A fitted model's guesses for known or invented materials.

formula, space group, theory, remark, highest optical phonon frequency at Γ [cm⁻¹]
orthorhombic BaSc₂TeSe₃, "Cmcm, orthorhombic", ML-r²SCAN, without LO-TO splitting, 281
tetragonal Sc₂NiGe₂, "P4/mbm, tetragonal", ML-r²SCAN, without LO-TO splitting, 286
monoclinic MgSc₂NiF₁₀, "C2, monoclinic", ML-r²SCAN+U, without LO-TO splitting, 598
cubic ZrSnF₆, "Fm3̄m, cubic", ML-r²SCAN, without LO-TO splitting, 578